Estimates, from a fitted model

# ML-estimated average atomic volume [Å³]; ML-estimated formation enthalpy [eV atom⁻¹]
ThO: 16.29 -3.09
Ac4F6O10S3: 14.65 -3.20
ThNi3Ge4O12: 11.65 -2.05
ThBrN: 21.6 -2.23
MgU2Sn2H8N2O4: 12.34 -1.20
KCu7(TeO4)(UO4)5Br: 14.43 -2.19
Sr2DyPaO6 (Fm-3m): 15.65 -3.66
triclinic Rb2ThP3Se2.7Te6.3 (P1, triclinic): 33.8 -0.67